Machine-learning estimates for materials that may not exist (not first-principles results).

With ML-r²SCAN+rVV10, we obtain for CuAlI<sub>3</sub>Br (space group P1) a valence-band hole effective mass of 2.95 m0.
With ML-r²SCAN+rVV10, we obtain for CdInPSe (space group R3m) a valence-band hole effective mass of 0.52 m0.
Calculations on CrMoF<sub>7</sub> (space group P2<sub>1</sub>) with ML-r²SCAN+U+rVV10 yield a valence-band hole effective mass of 12.1 m0.
Calculations on Ce<sub>2</sub>N<sub>2</sub>S (space group P-3m1) with ML-r²SCAN yield a valence-band hole effective mass of 1.23 m0.
With ML-r²SCAN+U, we obtain for Zn<sub>3</sub>Sn<sub>2</sub>MoO<sub>9</sub> (space group C2/m) a valence-band hole effective mass of 7.0 m0.
Calculations on Cu<sub>5</sub>H<sub>4</sub>N<sub>2</sub>O<sub>5</sub>Pb (space group P2<sub>1</sub>/c) with ML-r²SCAN+rVV10 yield a valence-band hole effective mass of 4.3 m0.
Calculations on LiLa<sub>2</sub>VO<sub>6</sub> (space group C2) with ML-r²SCAN yield a valence-band hole effective mass of 3.9 m0.
With ML-r²SCAN+U, we obtain for CuMg<sub>4</sub>O<sub>5</sub> (space group P2<sub>1</sub>) a valence-band hole effective mass of 5.5 m0.
With ML-r²SCAN, we obtain for Be<sub>2</sub>GeB<sub>2</sub>O<sub>7</sub> (space group Imm2) a valence-band hole effective mass of 2.31 m0.
With ML-r²SCAN+rVV10, we obtain for Cs<sub>5</sub>Lu<sub>3</sub>Sc<sub>2</sub>S<sub>10</sub> (space group Pm) a valence-band hole effective mass of 1.03 m0.
Calculations on NaAgGe<sub>2</sub>Cl<sub>6</sub> (space group R3) with ML-r²SCAN+rVV10 yield a valence-band hole effective mass of 1.95 m0.
With ML-r²SCAN+U+rVV10, we obtain for magnesium hydroxide fluoride (Mg(OH)F) (space group R3m) a valence-band hole effective mass of 3.4 m0.
With ML-r²SCAN+U, we obtain for SrCaMnTiO<sub>6</sub> (space group P4mm) a valence-band hole effective mass of 1.64 m0.
Calculations on Sr<sub>2</sub>BiAlS<sub>5</sub> (space group R3) with ML-r²SCAN+rVV10 yield a valence-band hole effective mass of 1.34 m0.
Calculations on KB<sub>7</sub>H<sub>2</sub>CO<sub>14</sub> (space group P1) with ML-r²SCAN yield a valence-band hole effective mass of 14.7 m0.
Calculations on Sr<sub>3</sub>CaCo<sub>2</sub>Re<sub>2</sub>O<sub>12</sub> (space group I4<sub>1</sub>/a) with ML-r²SCAN+U, averaged at 300 K yield a mean hole effective mass m<sub>h</sub>* of 3.7 m0.